Estimates for ideal, clean interfaces

Compound; Method; Remark; Work of separation [J m⁻²]
TaO2(101) grown on Nb5Ge3(110); ML-predicted r2SCAN+rVV10; -; 2.91
tetragonal GeO2(110) grown on Ba2In2O5(100); ML-predicted r2SCAN+rVV10; -; 2.19
TiNb3O6(10-11) grown on TlCl(110); ML-predicted r2SCAN+rVV10; -; 0.92
Hf(0001) grown on 4H SiC(0001)A; ML-predicted r2SCAN+rVV10; this method failed a lab check: work of separation; 5.75
PdGe(011) grown on Pd7Se2(001); ML-predicted r2SCAN+rVV10; -; 2.59
Sr(0001) grown on RbH(110); ML-predicted r2SCAN+rVV10; this method failed a lab check: work of separation; 0.51
Fm-3m Al(100) on Pnma Sr3SiO(010); ML-predicted r2SCAN+rVV10; this method failed a lab check: work of separation; 1.24
Fm-3m Cu(111) on Pnnm CaBr2(100); ML-predicted r2SCAN+rVV10; this method failed a lab check: work of separation; 0.44
I4/mmm NbPd3(101) on P-31m Ta2N(11-2-1); ML-predicted r2SCAN+rVV10; -; 4.11
Ir3Ge7(100) grown on LaP(100); ML-predicted r2SCAN+rVV10; this method failed a lab check: work of separation; 1.55
P-3m1 PtSe2(0001) on Cmce Ga(001); ML-predicted r2SCAN+rVV10; -; 0.6
FeAl3Si2(001) grown on Y2BiO2(001); ML-predicted r2SCAN+rVV10; -; 2.35
Ge2ON2(100) grown on InGaSb2(100) [zincblende (110)]; ML-predicted r2SCAN+rVV10; -; 1.91
CaHBr(001) grown on NaCl(100); ML-predicted r2SCAN+rVV10; -; 0.34
NbRh3(110) grown on HfRu(110); ML-predicted r2SCAN+rVV10; -; 4.7
TiSi(110) grown on FeF2(110); ML-predicted r2SCAN+rVV10; this method failed a lab check: work of separation; 1.37
Ga2Te5(100) grown on Ba2PCl(01-12); ML-predicted r2SCAN+rVV10; -; 0.63
Pm-3m HfRu(110) on Pm-3m Sr3BiN(110); ML-predicted r2SCAN+rVV10; this method failed a lab check: work of separation; 1.03
BaNb4O6(001) grown on CaMg2N2(0001); ML-predicted r2SCAN+rVV10; this method failed a lab check: work of separation; 1.68
PbZrO3(001) grown on BaZnOS(010); ML-predicted r2SCAN+rVV10; -; 0.73
I-42d ZnCN2(100) on P63mc BeO(10-10); ML-predicted r2SCAN+rVV10; -; 0.69
interface between CoAl(110) and W2C(101); ML-predicted r2SCAN+rVV10; this method has passed no lab check, and failed one on pairs that react; 3.74
P63/mmc Ti(10-10) on Fm-3m SnF3(110); ML-predicted r2SCAN+rVV10; this method failed a lab check: work of separation; 3.8
rhombohedral Ga2O3(0001) grown on RbPrSe2(0001); ML-predicted r2SCAN+rVV10; -; 0.7